These calculated values have been blurred a little, so none is exact

When Si on Hf's site next to Ti on Hf's site in HfO2 (space group Pca21) is calculated with approximate HSE06, the binding energy (positive if they attract) (Si_Hf(0) + Ti_Hf(-1) → Si_Hf–Ti_Hf(-1)) is -0.14 eV. When the complex formed by C incorporated on the O sublattice and Sc incorporated on the Hf sublattice in ordered Hf0.5Zr0.5O2 (space group Pc) (alloy in an ordered configuration) is calculated with approximate HSE06, the binding energy (positive if they attract) (Fermi level at the conduction band's bottom) is -0.88 eV. When Ga on Al's site next to S on N's site in wurtzite AlN (space group P63mc) is calculated with approximate HSE06, the binding energy (positive if they attract) (Ga_Al(0) + S_N(0) + e⁻ → Ga_Al–S_N(-1)) is -0.05 eV. When the complex formed by O incorporated on the N sublattice and S incorporated on the N sublattice in wurtzite gallium nitride (space group P63mc) is calculated with approximate HSE06, the binding energy (positive if they attract) (O_N(+1) + S_N(+1) + 2 e⁻ → O_N–S_N(0)) is -0.32 eV. We ran approximate HSE06 on the complex formed by Ge incorporated on the Al sublattice and N incorporated on the O sublattice in corundum (alumina) and found that its binding energy (positive if they attract) (Ge_Al(-1) + N_O(-1) → Ge_Al–N_O(-2)) is -0.01 eV. When the complex formed by S incorporated on the O sublattice and Sn incorporated on the Si sublattice in quartz (silica) (space group P3221) is calculated with approximate HSE06 (remark: S_O–Sn_Si(+3) may not be converged; S_O(+2) may not be converged; the host may rearrange around S_O(+2)), the binding energy (positive if they attract) (S_O(+2) + Sn_Si(0) + h⁺ → S_O–Sn_Si(+3)) is 2.55 eV. We ran approximate HSE06 on the complex formed by F incorporated on the O sublattice and Zn incorporated on the Ga sublattice in monoclinic gallium oxide and found that its binding energy (positive if they attract) (between neutral defects) is 4.19 eV.